Formula; Symmetry; Method; max. polar LO freq. [1/cm]
CaSr2F6; P-1, triclinic; ML-r2SCAN+rVV10 and HSE06; 444
KAg2ScCl6; R3, rhombohedral; ML-r2SCAN and r2SCAN+rVV10; 335
CuMoO4 (copper molybdate); P-1, triclinic; ML-PBEsol+U; 943
K2Pb3(SeO3)3F2; Fmm2, orthorhombic; ML-r2SCAN and r2SCAN+rVV10; 821
CeHfW4O16; P1, triclinic; ML-r2SCAN and r2SCAN+rVV10; 1022
Na2ZnBr4; Pnma, orthorhombic; ML-r²SCAN; 244
Ir2NbO3(PO4); Cm, monoclinic; ML-r2SCAN+U and HSE06; 1103
Na2CdSnTe2S2; Fmm2, orthorhombic; ML-r2SCAN and r2SCAN+rVV10; 332
Y2Sc2Te3Se2S2; P-1; ML-r2SCAN and r2SCAN+rVV10; 346
Tl4SnSe4; Cc, monoclinic; ML-r2SCAN and r2SCAN+rVV10; 239
Mg2Al4Ge5O18; Cccm; ML-r²SCAN; 1018
AgGaTeSe; Cc; ML-r2SCAN+rVV10 and r2SCAN; 252
Si3O4; Pbam, orthorhombic; ML-r²SCAN; 988
Dy6H8S5; R-3m, rhombohedral; ML-r2SCAN+rVV10 and r2SCAN; 1298
AgLaTeO; Cc; ML-r2SCAN+rVV10 and r2SCAN; 474
Ba3Sc2Ni3Ag2Se10; R-3; ML-r²SCAN; 279
CoO2 (cobalt dioxide); R-3m, rhombohedral; ML-r2SCAN+U and r2SCAN+U+rVV10; 706
TlAgF4; I4/mcm, tetragonal; ML-r²SCAN; 441
Fe3WO6(BO3); P63, hexagonal; ML-r²SCAN; 1374
Mg2HgSe3; Cc, monoclinic; ML-r²SCAN; 321
CdFeSiAsP5; Cc, monoclinic; ML-r2SCAN and r2SCAN+rVV10; 530
Ca3Al2Pd3O12; P1, triclinic; ML-r²SCAN; 747
CeCo4O8; C2/c, monoclinic; ML-r²SCAN; 716
Bi3ZrO7; P21; ML-r2SCAN+U and PBEsol+U; 677